Estimates for ideal, clean interfaces

Fm-3m HoS(100) on P4/nmm WO3(001)
functional: estimated r2SCAN+rVV10
remark: this method failed a lab check: work of separation
ideal work of separation: 1.52 J m-2